# Properties predicted by machine learning for known or invented materials

FeAuV4N2 in No. 131 | ML-r2SCAN meta-GGA | imaginary part of the interband dielectric function at 0.75 eV 53
SrLaNi8B2 in P6/mmm | ML-r2SCAN meta-GGA | imaginary part of the interband dielectric function at 0.75 eV 51
Rh3CuMg2 in No. 166 | ML-r2SCAN meta-GGA | imaginary part of the interband dielectric function at 0.75 eV 65
PdIr3Ge4 in No. 10 | ML-r2SCAN meta-GGA | imaginary part of the interband dielectric function at 0.75 eV 18